ML estimates for real and hypothetical materials (not first-principles results):

compound	space group	method	estimated band gap [eV]
LaPd3Zn2	No. 191	ML-r2SCAN meta-GGA	0.00
Cs3AlBr6	No. 2	ML-r2SCAN+rVV10	4.44
ordered MgZr0.25Ti0.75	No. 156	ML-DFT (PBEsol)	0.00
CuZr2O5	No. 62	ML-r2SCAN meta-GGA	1.18
FeRh2Te4	C2/m	ML-r2SCAN meta-GGA	0.00
Ti19VSb9S6N5	No. 10	ML-r2SCAN meta-GGA	0.00
Nb2W3Mo2	No. 166	ML-r2SCAN meta-GGA	0.00
Pb3Ti2S7	No. 62	ML-r2SCAN+rVV10	0.84